Compound	Symmetry	Case	Theory	Remark	Result
non-crystalline Fe–Ge–Se (28 at.% Fe, 16 at.% Ge and 56 at.% Se)	-	-	ML-r²SCAN	a learned potential made the glass	static dielectric constant 13
Sr3Zn2InCoPt2	P-4m2	(201) surface	ML-r²SCAN+rVV10	-	surface energy 0.9 J/m²
Si₀.₈Hf₀.₂O₂ deposited on 1L-MoSe₂	-	-	ML-r²SCAN with hybrid band edges	a learned potential made the glass; this method failed a lab check	electron barrier 2.5 eV
CuMoTeSe₆	No. 9	temperature: 300 K	ML-r²SCAN+rVV10	-	isotopically pure lattice thermal conductivity 1.4 W/(m K)
TiPt₃ in contact with O-terminated diamond(110)	-	-	ML-r²SCAN	-	interface energy 0.0 J/m²
non-crystalline In-Ga-Sn-O (cation ratio In:Ga:Sn = 45:29:26)	-	-	ML-r²SCAN+rVV10	a learned potential made the glass	Young's modulus 116 GPa
Sr₈C₄S	No. 216	(100) slab	ML-r²SCAN+rVV10	-	surface energy 0.5 J/m²
interface between Ce(111) and ThO₂(110) (fluorite structure)	-	-	ML-r²SCAN+rVV10 with HSE06 band edges	-	electron barrier 1.7 eV